ML estimates for real and hypothetical materials (not first-principles results).

[ML-r2SCAN, quasi-harmonic to first order] zirconium germanide Zr3Ge (Pmmn, orthorhombic): r2SCAN-calculated average linear thermal expansivity at T = 300 K = 8.6 10⁻⁶/K
[ML-r2SCAN+rVV10] ordered Mg0.5Zn0.5Se (P-4m2, tetragonal): average linear thermal expansion coefficient at 300 K = 6.2 10⁻⁶/K
[ML-r2SCAN+rVV10, quasi-harmonic to first order] Zn2Sn2SbP3 (P2221): r2SCAN-calculated average linear thermal expansivity at T = 300 K = 6.2 10⁻⁶/K
[ML-r2SCAN] Mg3BeB16 (Pm): average linear thermal expansion coefficient at 300 K = 5.3 10⁻⁶/K
[ML-r2SCAN+rVV10] bismuth sulfide (Bi2S3) (R-3m, rhombohedral): average linear thermal expansion coefficient at 300 K = 14.3 10⁻⁶/K
[ML-r2SCAN] aluminum hafnium oxide AlHf2O3 (P1, triclinic): average linear thermal expansion coefficient at 300 K = 6.1 10⁻⁶/K
[ML-r2SCAN] Ta-W compound TaW7 (P1, triclinic): average linear thermal expansion coefficient at 300 K = 4.5 10⁻⁶/K
[ML-r2SCAN] lead magnesium rhenium oxide Pb2MgReO6 (Fm-3m, cubic): average linear thermal expansion coefficient at 300 K = 12.7 10⁻⁶/K